Machine-learning estimates, not calculations

PtS(110) [P42/mmc]/InI(001) [Cmcm] junction
functional: ML-r2SCAN+rVV10
W_sep: 1.15 J/m2

AgMg(110) on MgSiN2(100) (β-NaFeO2 structure)
functional: ML-r2SCAN+rVV10
remark: this method failed its lab check
W_sep: 1.68 J/m2

Ti3InN(100) [Pm-3m]/BaNb4O6(100) [P4/mmm] junction
functional: ML-r2SCAN+rVV10
W_sep: 4.74 J/m2

ZrH2(101) [I4/mmm]/CuAl2(101) [I4/mcm] junction
functional: ML-r2SCAN+rVV10
W_sep: 2.09 J/m2

Co(111) [Fm-3m]/CuI(110) [F-43m] junction
functional: ML-r2SCAN+rVV10
remark: this method failed a lab check: work of separation
W_sep: 1.22 J/m2

Ca(110) [Fm-3m]/LaMg2(110) [Fd-3m] junction
functional: ML-r2SCAN+rVV10
W_sep: 1.3 J/m2

Li(110) on a Zr-terminated SrZrO3(101) substrate
functional: ML-r2SCAN+rVV10
remark: this method failed a lab check: a work of adhesion's change between two substrates
W_sep: 1.13 J/m2

Pb(001) on a Li3PO4(010) substrate
functional: ML-r2SCAN+rVV10
remark: this method failed a lab check: a work of adhesion's change between two substrates
W_sep: 0.32 J/m2

Y5Si3(0001) [P63/mcm]/FeNi(101) [P4/mmm] junction
functional: ML-r2SCAN+rVV10
W_sep: 3.1 J/m2

MgO(100) [Fm-3m]/TaRuSb(110) [F-43m] junction
functional: ML-r2SCAN+rVV10
W_sep: 0.97 J/m2

Mg3Sb2(0001) [P-3m1]/AlAs(111)A [F-43m] junction
functional: ML-r2SCAN+rVV10
W_sep: 1.1 J/m2

Pd3Sn(110) [Pm-3m]/NaErS2(10-11) [R-3m] junction
functional: ML-r2SCAN+rVV10
remark: this method failed a lab check: work of separation
W_sep: 1.32 J/m2